Surrogate-model predictions

## Zr3GeO8(101) on a ZnSnP2(110) substrate
estimated r2SCAN+rVV10 results
work of separation (WoS): 1.39 J/m²

## LaSn3(111) on an YB6(111) substrate
estimated r2SCAN+rVV10 results
work of separation (WoS): 1.22 J/m²

## I-42m Cu2HgSiTe4(001) on R-3m NaYS2(10-14)
estimated r2SCAN+rVV10 results
work of separation (WoS): 0.45 J/m²

## Zr3O(0001) on a Re(0001) substrate
estimated r2SCAN+rVV10 results
work of separation (WoS): 5.02 J/m²